Crystal	Space group	Method	Remark	Maximum zone-center phonon frequency (no LO-TO splitting) [cm^-1]
LaGaO2	P4/nmm	ML-r2SCAN	without LO-TO splitting	571
orthorhombic Be3AlSb3	Pnma, #62	ML-r2SCAN+rVV10	without LO-TO splitting	489